* glassy Te-As-Si (36 at.% As and 12 at.% Si, balance Te): ML-r²SCAN with HSE06's shift (remark: a learned potential made the glass; this method failed a lab check) estimated Tauc optical gap 0.85 eV
* amorphous W73Sr20P7 oxide: ML-r²SCAN with HSE06's shift (remark: a learned potential made the glass; this method failed a lab check) estimated Tauc optical gap 4.31 eV
* glassy As-Sb-Ge (30 at.% Sb and 27 at.% Ge, balance As): ML-r²SCAN with HSE06's shift (remark: a learned potential made the glass; this method failed a lab check) estimated Tauc optical gap 0.35 eV
* amorphous Al50Si31B19 oxide: ML-r²SCAN with HSE06's shift (remark: a learned potential made the glass; this method failed a lab check) estimated Tauc optical gap 6.46 eV
* amorphous Ni63Pb37 oxide: ML-r²SCAN with HSE06's shift (remark: a learned potential made the glass; this method failed a lab check) estimated Tauc optical gap 2.86 eV
* amorphous Al29Zr28B22Zn21 oxide: ML-r²SCAN with HSE06's shift (remark: a learned potential made the glass; this method failed a lab check) estimated Tauc optical gap 5.33 eV
* amorphous P64Ti17B11N8 oxide: ML-r²SCAN with HSE06's shift (remark: a learned potential made the glass; this method failed a lab check) estimated Tauc optical gap 4.14 eV
* amorphous Si66Co22Te12 oxynitride with 42% N: ML-r²SCAN with HSE06's shift (remark: a learned potential made the glass; this method failed a lab check) estimated Tauc optical gap 3.57 eV
* amorphous Zr68Al26Sc6 oxide: ML-r²SCAN with HSE06's shift (remark: a learned potential made the glass; this method failed a lab check) estimated Tauc optical gap 5.24 eV
* glassy Ta-Zn-O (cation ratio Ta:Zn = 80:20): ML-r²SCAN with HSE06's shift (remark: a learned potential made the glass; this method failed a lab check) estimated Tauc optical gap 4.69 eV
* glassy Bi-Ge-O (cation ratio Bi:Ge = 73:27): ML-r²SCAN with HSE06's shift (remark: a learned potential made the glass; this method failed a lab check) estimated Tauc optical gap 3.46 eV
* glassy Se-S-Sb-Ge (21 at.% S, 17 at.% Sb and 3 at.% Ge, balance Se): ML-r²SCAN with HSE06's shift (remark: a learned potential made the glass; this method failed a lab check) estimated Tauc optical gap 1.42 eV
* glassy La-Pb-Bi-Hf-O (cation ratio La:Pb:Bi:Hf = 57:21:12:10): ML-r²SCAN with HSE06's shift (remark: a learned potential made the glass; this method failed a lab check) estimated Tauc optical gap 3.15 eV
* amorphous Si61Zr26Al13 oxide: ML-r²SCAN with HSE06's shift (remark: a learned potential made the glass; this method failed a lab check) estimated Tauc optical gap 5.82 eV
* glassy (Sn0.81Zr0.19)O2: ML-r²SCAN with HSE06's shift (remark: a learned potential made the glass; this method failed a lab check) estimated Tauc optical gap 2.84 eV
* amorphous Ta39P4Te50Se7: ML-r²SCAN with HSE06's shift (remark: a learned potential made the glass; this method failed a lab check) estimated Tauc optical gap 1.60 eV
* glassy Si24.1B13O53.5N9.4: ML-r²SCAN with HSE06's shift (remark: a learned potential made the glass; this method failed a lab check) estimated Tauc optical gap 6.01 eV
* glassy Ga17.3Hf15.7La3.1Bi2.3O54.3N7.4: ML-r²SCAN with HSE06's shift (remark: a learned potential made the glass; this method failed a lab check) estimated Tauc optical gap 3.91 eV
* glassy Si37.6La1.2O30N31.2: ML-r²SCAN with HSE06's shift (remark: a learned potential made the glass; this method failed a lab check) estimated Tauc optical gap 5.05 eV
* amorphous Al11Si5Te84: ML-r²SCAN with HSE06's shift (remark: a learned potential made the glass; this method failed a lab check) estimated Tauc optical gap 0.68 eV
* glassy Zn-Ge-W-O (cation ratio Zn:Ge:W = 72:14:14): ML-r²SCAN with HSE06's shift (remark: a learned potential made the glass; this method failed a lab check) estimated Tauc optical gap 3.52 eV
* glassy Ta-Y-O (cation ratio Ta:Y = 51:49): ML-r²SCAN with HSE06's shift (remark: a learned potential made the glass; this method failed a lab check) estimated Tauc optical gap 4.97 eV
* amorphous Si19Ge19Se46Te16: ML-r²SCAN with HSE06's shift (remark: a learned potential made the glass; this method failed a lab check) estimated Tauc optical gap 1.33 eV
* glassy Ge-Zn-Sn-Ga-O (cation ratio Ge:Zn:Sn:Ga = 28:26:24:22): ML-r²SCAN with HSE06's shift (remark: a learned potential made the glass; this method failed a lab check) estimated Tauc optical gap 2.89 eV